Approximate values from a learned model for materials that may not exist.

## GaVO3 in R-3
ML-HSE06, on the structure from r2SCAN+U results
electronic part of the relative permittivity (ε_el): 4.62

## ordered Na0.5Li0.5InTe2 in No. 82
ML-r²SCAN results
high-frequency dielectric constant ε_∞ (r2SCAN): 6.11

## amorphous Pb80Pd20 oxide
ML-r2SCAN with HSE06's shift results
remark: a learned potential made the glass; this method failed a lab check
predicted optical gap E_opt from Tauc extrapolation: 2.72 eV

## ZnAl2S4 (zinc thioaluminate) in No. 121, (001) slab
ML-r²SCAN results
IP: 6.15 eV

## CdGeAs2 (cadmium germanium arsenide) in No. 122, (100) slab
an ML model of the study of adsorption in HSE06 (starting from r2SCAN's structures) results
HSE06-calculated sulfur adsorption energy ΔE_S: -0.39 eV

## ordered Tl2Zn0.5Cd0.5GeS4 in No. 121, (211) slab
ML-r²SCAN results
γ_surf: 0.26 J/m^2

## amorphous Sn18.6Zn16.3Ge3.9O61.2
ML-r2SCAN+rVV10 results
remark: a learned potential made the glass
volumetric mass density: 6.08 g/cm^3

## a-Si0.7Al0.3O1.13N0.48/monolayer MoS2 heterojunction
ML-r2SCAN with hybrid band edges results
remark: a learned potential made the glass; this method failed a lab check
ΔE_c (insulator relative to the semiconductor): 2.47 eV

## PbCu7P8F48 in No. 225
ML-r²SCAN results
shear modulus μ: 11.4 GPa

## RbAcSeS in R3m
ML-r2SCAN+rVV10 results
remark: without LO-TO splitting
highest-frequency Γ mode without LO–TO splitting: 204 1/cm

## amorphous indium-germanium-tellurium-selenium (15 at.% In, 53 at.% Ge, 16 at.% Te and 16 at.% Se)
ML-r2SCAN+rVV10 results
remark: a learned potential made the glass
Young's modulus (Y): 46.3 GPa

## Na3AlS3 in P21/c, (10-2) surface, from the bulk band edges
ML-r²SCAN results
IP: 4.85 eV

## interface of In0.3125Ga0.6875As0.75P0.25 with InAlP (In fraction 0.1875) (substrate: GaAs(001))
ML-HSE06 with spin–orbit coupling results
remark: this method failed a lab check
ΔE_c (second layer relative to the first layer): 0.02 eV

## amorphous platinum-hydrogen (55 at.% Pt and 45 at.% H, 1.947 g/cc)
ML-r2SCAN+rVV10 results
remark: a learned potential made the glass
formation energy E_f: -0.10 eV atom⁻¹

## NiGeSb2 in No. 122
ML-GW (G0W0@r2SCAN) results
predicted band-gap energy: 0.27 eV

## Mo with Rh in solid solution (850 K)
ML-r²SCAN results
free energy change per solute atom on segregation from the bulk to grain boundaries: -1.22 eV